Estimates, from a fitted model

compound | ML-estimated energy of formation [eV per atom]
Be2 Si1, -0.08
Br4 Cl6 K2 Pd2 Si1, -1.24
Bi2Se5Ge2, -0.36
rhombohedral Ca2 Zn17 [R-3m], -0.21
Cl3 Tl1, -0.82
tetragonal Au5 Eu2 F21 [P4_12_12], -1.95
Ca1 Cl2 Li4 O2, -2.40
Mn7 O12 Yb1, -2.22
hexagonal LaAl0.9Ni4.1 [P6/mmm], -0.46
Er1 Rh1 S3, -1.40
Eu3 Se5 Tl1, -1.68
La1 Mg4, -0.12
As1 O4 Sc1, -2.58
K7Co2HF14, -2.69
Cs2 Ho1 I6 K1, -1.74
C1 Na2 O15 Pb2 Ti4, -2.35
I3 Ir1, -0.22
F5 K1 Pd2, -1.92
orthorhombic Cd1 Cs2 H4 [Pnma], -0.23
Al2 Co3 Ge3 O12, -2.18
H2 I1 K1 Se1, -0.69
C1 F3 Ni1, -1.75
CeZn13, -0.20
Al1 Pd3, -0.67